# ML estimates for known or invented materials

crystal  functional  remark  ε(0)
amorphous As27Ge11Se62  ML-r²SCAN  a learned potential made the glass  10
melt-quenched amorphous Si₀.₆₆Mg₀.₂₁La₀.₁₃O₁.₃₆₄N₀.₂₄₁  ML-r²SCAN  a learned potential made the glass  9